All results below come from a machine-learned surrogate that estimates what the named method would give; none is a calculation or measurement. Some random noise has been added.

ML-r2SCAN | substitutional Sb at the interface of Si(001) with an overlayer of Sb (remark: an idealized interface) | segregation energy (negative when the best interface site is more stable than a site inside the semiconductor) | about -0.6 eV
For reference, the ML-r2SCAN bulk-to-interface segregation energy for the Se-on-Si substitution in the interfacial region of Hf3Si2/Si(111) (remark: an idealized interface) is about -2.26 eV.
In the case of RuAl(110)/CrB-type TaB(111) with 12.8 C atoms per square nanometre between film and substrate (remark: not checked against measurements), the relaxed separation work (lower of the values for leaving the impurity on the film or on the substrate) from ML-r2SCAN is 2.66 J/m2.
With ML-r2SCAN, the segregation energy (negative when the best interface site is more stable than a site inside the semiconductor) for a single Pd interstitial at the interface between Ag3Sb and Si(111) (remark: an idealized interface) is -1.48 eV.
We report the ML-HSE06 pair binding energy (energy of the isolated neutral defects minus that of the neutral pair) for a complex of a single S atom replacing Ge and a vacant Si site at nearest-neighbour separation in SiGe as about 2.9 eV.
In ML-HSE06, the pairing energy (isolated neutral defects minus neutral pair, positive if bound) associated with one O atom in an interstitial position directly beside a single As atom replacing Te in ZnTe (F-43m) is about 0.9 eV.
For a system consisting of the interface between RuAl(110) and Mg-ended cubic perovskite-type KMgF3(001) containing a sheet density of 1.1e15 Zr atoms per cm² (remark: not checked against measurements), the ML-r2SCAN relaxed separation energy per unit area is about 0.8 J/m2.
ML-r2SCAN puts the energy of segregation (dopant at the optimal interface site minus dopant in the semiconductor) for the TaRu (relaxed from COD 1523017)/Si(111) interface with an interstitial Al atom (remark: an idealized interface) at -2.2 eV.
[ML-r2SCAN+rVV10] The film-substrate work of separation (including relaxation, with the impurity remaining on the surface where it is more stable) for an interface holding 8.4 Al atoms per square nanometre between Al(001) and Mo2C(110) (ζ-Fe2N structure) (remark: this method has passed no lab check, and failed one on pairs that react) is 2.28 J/m2.
Modelling a film of Pb(001) on Si-ended A15-type Mo3Si(110) with P at 6.4 atoms per nm² at the interface (remark: this method has passed no lab check, and failed one on pairs that react) with ML-r2SCAN+rVV10, one finds that the interfacial work of separation is 0.8 J/m2.
Note on an extra Ag atom between lattice sites next to Fe at an interstitial site in germanium (remark: all defects neutral): defect-defect binding energy with ML-HSE06 is 0.48 eV.
If ML-r2SCAN+rVV10 is used for In(101)/B-ended MgB2(0001) (aluminium diboride structure) with 2.7 S atoms per square nanometre between film and substrate (remark: this method has passed no lab check, and failed one on pairs that react), the resulting work of adhesion (energy per area to part the interface into relaxed surfaces, leaving the impurity where the energy is lower) is 2.0 J/m2.
For a system consisting of BaO-ended BaZrO3(001) (cubic perovskite structure) coated with Au(111), with 10.8 atoms of F per square nanometre at the boundary (remark: not checked against measurements), the ML-r2SCAN relaxed work of separation (cost per unit area of detaching the film, with the impurity on the more favourable face) is 0.55 J/m².
ML-HSE06 association energy (energy released on pairing, with all species neutral) for the first-neighbour pair formed by the Bi-on-Ti substitution and one Mn atom in place of a host Ti atom in anatase TiO2: 3.5 eV.
The ML-HSE06 value of the binding energy (drop in energy from two distant neutral defects to one neutral pair) for substitutional Sn on the Sr site next to C at a site normally held by O in SrTiO3 is 3.0 eV.
